| crystal | symmetry | functional | average linear CTE at room temperature (r2SCAN) [ppm/K] |
|---|---|---|---|
| type-I clathrate Si₂₃Sr₄ | - | ML-r2SCAN, quasi-harmonic to first order | 13.1 |
| AgIn₁₆La₂ | R3m, no. 160 | ML-r2SCAN, quasi-harmonic to first order | 19.9 |